Machine-learning estimates, not calculations

According to ML-HSE06, interstitial Ta diffusion in SnO2 (space group P42/mnm) (rutile, charge +1) has a migration enthalpy of 1.53 eV.
According to ML-estimated HSE06, migration of interstitial Lu in AlAs (space group F-43m) (zinc-blende, charge +1) has a hopping barrier for long-range diffusion of 1.65 eV.
At the estimated HSE06 level, F atom at an interstitial site in charge state +1 in GaN (space group P63mc) (wurtzite) shows a diffusion barrier of 2.21 eV.
At the estimated r2SCAN level, In on the Zr site paired with a Zr vacancy in ZrN (rock-salt) shows a diffusion barrier of 3.86 eV.
At the estimated r2SCAN level, the Be interstitial [0] in Cu2O (cuprite) shows a migration barrier of 0.8 eV.
According to ML-estimated HSE06, Zr_int carrying total charge +2 in TiO2 (space group P42/mnm) (rutile) has a migration barrier of 1.78 eV.
According to surrogate r2SCAN, Au substituting C and migrating via a C vacancy, q = -1 in C (diamond-cubic) has a migration enthalpy of 9.7 eV.
According to surrogate r2SCAN, vacancy-assisted Cd on Si sites (with V_Si) with charge +2 in SiC (space group F-43m) (3C) has a kinetic barrier to long-range diffusion of 4.86 eV.
According to ML-predicted r2SCAN, the Mn interstitial in charge state +3 in ZnO (wurtzite) has a long-range migration barrier of 0.89 eV.
According to ML-predicted r2SCAN, substitutional Te on the Cu sublattice diffusing with a Cu vacancy in fcc Cu has a migration barrier of 0.86 eV.
According to surrogate HSE06, As(i)^+5 in HfO2 (space group P21/c) (monoclinic) has a migration barrier of 2.98 eV.
According to ML-estimated HSE06, La substituting Si and migrating via a Si vacancy in the -1 charge state in silicon has a long-range migration barrier of 2.48 eV.
According to ML-r2SCAN, F on the O site paired with a O vacancy in charge state +1 in SrTiO3 (tetragonal) has a migration barrier of 1.66 eV.
At the ML-predicted r2SCAN level, Ba migration by the vacancy mechanism in ZrO2 (space group P42/nmc) (tetragonal, on Zr's site, paired with a vacancy of Zr, charge -6) shows a migration barrier of 3.13 eV.
At the ML-r2SCAN level, the +4 state of Si in interstitial configuration in rhombohedral LaAlO3 shows an energy barrier for diffusion (excluding formation) of 2.14 eV.
According to ML-predicted r2SCAN, the Ge interstitial in the -2 charge state in Al2O3 (space group C2/m) (θ-phase) has a diffusion barrier of 0.61 eV.